Machine-learning estimates, not calculations

monoclinic hafnium oxide, Si-Mo pair (Si_Hf–Mo_Hf) by ML-predicted HSE06 (remark: shallow levels aren't counted) -> transition level ε(2+/+) measured down from the CBM 2.78 eV